Values estimated by a neural network

ML-r2SCAN meta-GGA predicts that a pair of In_Ti and Ti_In antisite defects in In2NbTi2 (#12) (charge: 0) has an energy cost of swapping two nearby atoms of 1.07 eV. ML-r2SCAN meta-GGA gives a pair of Mg_Cu and Cu_Mg antisite defects in CaCuMg3 (#65) (charge: 0) an energy cost of swapping two nearby atoms of 0.70 eV. ML-r2SCAN meta-GGA gives a pair of Te_Ti and Ti_Te antisite defects in Si2TeTi (#8) (charge: 0) an energy cost of swapping two nearby atoms of 3.71 eV. ML-r2SCAN meta-GGA gives a pair of Au_Bi and Bi_Au antisite defects in Au8Bi3Sr3 (#58) (charge: 0) an energy cost of swapping two nearby atoms of 0.68 eV. ML-r2SCAN meta-GGA predicts that a pair of Er_Lu and Lu_Er antisite defects in ErHoLuO6Y (#73) (charge: 0) has an energy cost of swapping two nearby atoms of -0.11 eV. ML-r2SCAN meta-GGA gives Zn and Li on each other's sites in LiZnVO4 (Imma) (charge: 0) an energy cost of swapping two nearby atoms of 0.49 eV. ML-r2SCAN meta-GGA predicts that Cu and Nb on each other's sites in CuNb3As4 (Pm-3m) (charge: 0) has an energy cost of swapping two nearby atoms of 1.04 eV. ML-r2SCAN meta-GGA predicts that Ga and V on each other's sites in V2GaN (P63/mmc) (charge: 0) has an energy cost of swapping two nearby atoms of 3.14 eV. ML-r2SCAN+rVV10 predicts that a pair of Sb_Ge and Ge_Sb antisite defects in GeSb4Se8 (#216) (charge: 0) has an energy cost of swapping two nearby atoms of 0.94 eV. ML-r2SCAN meta-GGA gives a pair of Ga_Sc and Sc_Ga antisite defects in ordered Sc0.125Ga0.875N (#8) (charge: 0) an energy cost of swapping two nearby atoms of -0.50 eV. ML-r2SCAN meta-GGA gives Ag and Cr on each other's sites in Ag2Cr2O7 (P-1) (charge: 0) an energy cost of swapping two nearby atoms of 3.73 eV. ML-r2SCAN+U gives a pair of Sm_La and La_Sm antisite defects in Fe4LaO12Sm3 (#6) (charge: 0) an energy cost of swapping two nearby atoms of 0.10 eV.